Estimates, from a fitted model

Each compound, then its ML-estimated fundamental band gap [eV]
LiYP2O7 is 7.63
KSnAsSe5 is 1.60
FeSn2(MgN)6 is 1.69
SmCoTb5S0.01O9.99 is 2.76
CdHK2SbSe4 is 2.13
LiBa2Ga0.3Al0.7S4 is 3.68
Ge2WO5 is 2.92
Cs4Ge(PTe3)4 is 1.07
cesium silver selenide Cs3Ag8Se6 (C2/m) is 0.99
BeAg2GeSe4 (I-4) is 1.97
Se0.3C0.7 is 2.21
BaBi0.98Sb0.02O3 (R-3) is 1.17
In2CS is 1.51
Mo0.82W0.18S0.73Se1.27 (P-6m2) is 1.73
potassium osmium fluoride K2OsF6 is 2.21
indium gallium bismuth sulfide In0.6Ga0.4BiS is 0.80